| compound | functional | remark | result |
|---|---|---|---|
| NaSbO3/BaHf0.75Sn0.25O3 heterostructure on CaZr0.5Ge0.5O3(001) | an ML model of a dielectric-dependent hybrid + spin-orbit coupling | this method failed a lab check | valence band offset of NaSbO3 with respect to BaHf0.75Sn0.25O3 -0.60 eV |
| Y0.5Bi0.5ScO3/KNbO3 on SrHf0.5Sn0.5O3(001) | an ML model of a dielectric-dependent hybrid + spin-orbit coupling | this method failed a lab check | valence band offset of Y0.5Bi0.5ScO3 with respect to KNbO3 0.45 eV |
| β-In0.25Ga1.75O3/β-Al1.25In0.25Ga0.5O3 on β-Al1.5In0.25Ga0.25O3(001) | an ML model of a dielectric-dependent hybrid + spin-orbit coupling | this method failed a lab check | valence band offset of β-In0.25Ga1.75O3 with respect to β-Al1.25In0.25Ga0.5O3 0.25 eV |
| β-Al1.25In0.25Ga0.5O3/β-Al0.5In0.25Ga1.25O3 heterostructure on β-Al0.5Ga1.5O3(001) | an ML model of a dielectric-dependent hybrid + spin-orbit coupling | this method failed a lab check | valence band offset of β-Al1.25In0.25Ga0.5O3 with respect to β-Al0.5In0.25Ga1.25O3 -0.28 eV |
| CaHfO3/PbHfO3 on LaGa0.5Sc0.5O3(001) | an ML model of a dielectric-dependent hybrid + spin-orbit coupling | this method failed a lab check | valence band offset of CaHfO3 with respect to PbHfO3 -1.16 eV |
| NaTaO3/KNbO3 on BiAlO3(001) | an ML model of a dielectric-dependent hybrid + spin-orbit coupling | this method failed a lab check | valence band offset of NaTaO3 with respect to KNbO3 -0.35 eV |
| β-Ga2O3/β-Al1.5Ga0.5O3 on β-Ga2O3(010) | an ML model of a dielectric-dependent hybrid + spin-orbit coupling | this method failed a lab check | valence band offset of β-Ga2O3 with respect to β-Al1.5Ga0.5O3 0.13 eV |
| KTaO3/Sr0.5Pb0.5SnO3 heterostructure on Sr0.5Pb0.5GeSe3(001) | an ML model of a dielectric-dependent hybrid + spin-orbit coupling | this method failed a lab check | valence band offset of KTaO3 with respect to Sr0.5Pb0.5SnO3 -0.73 eV |
| Ba0.5Pb0.5Sn0.75Ti0.25O3/PbTi0.5Ge0.5O3 on BaZrO3(001) | an ML model of a dielectric-dependent hybrid + spin-orbit coupling | this method failed a lab check | valence band offset of Ba0.5Pb0.5Sn0.75Ti0.25O3 with respect to PbTi0.5Ge0.5O3 -0.59 eV |
| BaHf0.5Sn0.5O3/Ba0.5Pb0.5Sn0.25Ti0.75O3 on SrTiO3(001) | an ML model of a dielectric-dependent hybrid + spin-orbit coupling | this method failed a lab check | valence band offset of BaHf0.5Sn0.5O3 with respect to Ba0.5Pb0.5Sn0.25Ti0.75O3 -1.20 eV |
| β-AlIn0.5Ga0.5O3/β-Al1.5In0.5O3 on β-Ga2O3(010) | an ML model of a dielectric-dependent hybrid + spin-orbit coupling | this method failed a lab check | valence band offset of β-AlIn0.5Ga0.5O3 with respect to β-Al1.5In0.5O3 0.17 eV |
| β-Al1.5In0.5O3/β-Al1.5Ga0.5O3 heterostructure on β-Al0.5In0.25Ga1.25O3(010) | an ML model of a dielectric-dependent hybrid + spin-orbit coupling | this method failed a lab check | valence band offset of β-Al1.5In0.5O3 with respect to β-Al1.5Ga0.5O3 -0.11 eV |
| β-Al0.75Ga1.25O3/β-AlIn0.5Ga0.5O3 heterostructure on β-Al0.75In0.5Ga0.75O3(−201) | an ML model of a dielectric-dependent hybrid + spin-orbit coupling | this method failed a lab check | valence band offset of β-Al0.75Ga1.25O3 with respect to β-AlIn0.5Ga0.5O3 -0.19 eV |
| Ba0.5Ca0.5Hf0.25Sn0.75O3/Sr0.5Ca0.5Sn0.25Ti0.75O3 heterostructure on SmScO3(001) | an ML model of a dielectric-dependent hybrid + spin-orbit coupling | this method failed a lab check | valence band offset of Ba0.5Ca0.5Hf0.25Sn0.75O3 with respect to Sr0.5Ca0.5Sn0.25Ti0.75O3 -0.63 eV |
| PbTiO3/La0.5Y0.5ScO3 on GdAlO3(001) | an ML model of a dielectric-dependent hybrid + spin-orbit coupling | this method failed a lab check | valence band offset of PbTiO3 with respect to La0.5Y0.5ScO3 1.15 eV |
| BiScO3/Na0.5Ag0.5Nb0.25Sb0.75O3 on PbSnO3(001) | an ML model of a dielectric-dependent hybrid + spin-orbit coupling | this method failed a lab check | valence band offset of BiScO3 with respect to Na0.5Ag0.5Nb0.25Sb0.75O3 0.37 eV |
| PbTiO3/Ba0.5Sr0.5Sn0.5Ti0.5O3 heterostructure on SrTiO3(001) | an ML model of a dielectric-dependent hybrid + spin-orbit coupling | this method failed a lab check | valence band offset of PbTiO3 with respect to Ba0.5Sr0.5Sn0.5Ti0.5O3 1.52 eV |
| LaGa0.5Sc0.5O3/KTa0.5Sb0.5O3 heterostructure on KTa0.25Sb0.75O3(001) | an ML model of a dielectric-dependent hybrid + spin-orbit coupling | this method failed a lab check | valence band offset of LaGa0.5Sc0.5O3 with respect to KTa0.5Sb0.5O3 0.48 eV |
| β-Al0.5Ga1.5O3/β-Al0.75In0.25GaO3 heterostructure on β-In0.25Ga1.75O3(010) | an ML model of a dielectric-dependent hybrid + spin-orbit coupling | this method failed a lab check | valence band offset of β-Al0.5Ga1.5O3 with respect to β-Al0.75In0.25GaO3 0.07 eV |
| YInO3/PbZr0.25Ti0.75O3 heterostructure on LaScO3(001) | an ML model of a dielectric-dependent hybrid + spin-orbit coupling | this method failed a lab check | valence band offset of YInO3 with respect to PbZr0.25Ti0.75O3 -0.83 eV |
| KNb0.75Sb0.25O3/BaZr0.5Ge0.5O3 on PbSnO3(001) | an ML model of a dielectric-dependent hybrid + spin-orbit coupling | this method failed a lab check | valence band offset of KNb0.75Sb0.25O3 with respect to BaZr0.5Ge0.5O3 0.18 eV |
| β-Al0.5In0.25Ga1.25O3/β-AlIn0.25Ga0.75O3 heterostructure on β-Al0.25In0.25Ga1.5O3(010) | an ML model of a dielectric-dependent hybrid + spin-orbit coupling | this method failed a lab check | valence band offset of β-Al0.5In0.25Ga1.25O3 with respect to β-AlIn0.25Ga0.75O3 0.17 eV |
| β-Al0.75In0.25GaO3/β-Al1.25In0.5Ga0.25O3 heterostructure on β-AlGaO3(010) | an ML model of a dielectric-dependent hybrid + spin-orbit coupling | this method failed a lab check | valence band offset of β-Al0.75In0.25GaO3 with respect to β-Al1.25In0.5Ga0.25O3 0.15 eV |
| β-Al0.25In0.5Ga1.25O3/β-Al1.5In0.25Ga0.25O3 on β-In0.25Ga1.75O3(−201) | an ML model of a dielectric-dependent hybrid + spin-orbit coupling | this method failed a lab check | valence band offset of β-Al0.25In0.5Ga1.25O3 with respect to β-Al1.5In0.25Ga0.25O3 0.51 eV |